* lanthanum gallate/calcium stannate heterojunction, strained to SrTiO3 (001): an ML model of a dielectric-dependent hybrid + spin-orbit coupling (remark: this method failed a lab check) valence band lineup (LaGaO3 measured from CaSnO3) 0.70 eV
* tin dioxide (100) [P42/mnm] with an yttrium dihydride (111) [Fm-3m] overlayer, lattice match 2: ML-r2SCAN+rVV10 (remark: this method failed a lab check) work of separation W_sep 2.99 J m⁻²
* La0.51Si0.35Sr0.09Y0.05OxNy glass (N/(N+O) = 0.15): ML-r²SCAN (remark: a learned potential made the glass) estimated gap with tail states 3.38 eV
* C20H6F10N2 in P-1: ML-r2SCAN+rVV10 m_h 5.2 mₑ
* MnAlZr2 in Fm-3m: ML-r²SCAN estimated energy gap 0.00 eV
* CuZn(110) on zinc oxide (11−20): ML-r2SCAN+rVV10 with HSE06 band edges n-type Schottky barrier 0.25 eV
* interface between RhSb and zinc sulfide (001): ML-r²SCAN specific interface energy γ_i 1.22 J m⁻²
* CaBaF4 in Cmc21, O incorporated on the F sublattice (O(F)), defect formation energy minimized over growth conditions: ML-r2SCAN with HSE06 band edges (remark: further charges may be stable) ΔH_f (E_F = E_VBM + E_g/2) 1.42 eV
* Ga2SiSe in I-42d, (110) surface: ML-r²SCAN valence band maximum below the vacuum level 5.22 eV
* BaCaNiP2O8(0 1 -1) surface in P-1: ML-r2SCAN+U valence band maximum below the vacuum level 6.44 eV
* ruthenium aluminide (110) on vanadium nitride (001): ML-r2SCAN+rVV10 (remark: this method failed a lab check) work of separation W_sep 2.50 J m⁻²
* Tl4Si2Te5Se in C2: ML-r²SCAN rigidity modulus 6.6 GPa